{"compound": "InSb/ZnTe on ZnTe(001)", "method": "ML-HSE06 + SOC", "remark": "this method failed a lab check", "CBO (ZnTe − InSb) [eV]": 0.85}
{"compound": "tetragonal ZnPd4Y2Si3", "space_group": "No. 115", "method": "ML-r2SCAN meta-GGA", "shear modulus [GPa]": 38.3}
{"compound": "Pd4Se (100) covered by body-centered cubic W (111)", "method": "ML-r²SCAN+rVV10", "remark": "this method failed a lab check", "ideal work of separation [J/m^2]": 5.18}
{"compound": "Ga2ScSbSe3", "space_group": "Cm", "method": "ML-r2SCAN meta-GGA", "direction-averaged phonon thermal conductivity of the isotopically pure crystal at 300 K from the Boltzmann transport equation with r2SCAN [W/(m·K)]": 4.8}
{"compound": "a-Ba23.5Si14.4Ge3.3O58.8", "method": "ML-r²SCAN+rVV10", "remark": "a learned potential made the glass", "elastic modulus (E) [GPa]": 49.6}
{"compound": "amorphous GeO0.61N0.26 on 4H-SiC", "method": "ML-r²SCAN with hybrid band edges", "remark": "a learned potential made the glass; this method failed a lab check", "ΔEc (Ge1O0.61N0.26 relative to 4H-SiC) [eV]": -0.18}
{"compound": "β-AlGaO3–β-Al0.75In0.5Ga0.75O3 heterointerface, (001) orientation, at the in-plane lattice constant of β-Al1.25In0.25Ga0.5O3", "method": "an ML model of a dielectric-dependent hybrid + SOC", "remark": "this method failed a lab check", "CBO (β-Al0.75In0.5Ga0.75O3 − β-AlGaO3) [eV]": -0.94}
{"compound": "InAs0.0625P0.9375/GaSb on GaSb(110)", "method": "ML-HSE06 + SOC", "remark": "this method failed a lab check", "VBO (InAs0.0625P0.9375 − GaSb) [eV]": -0.83}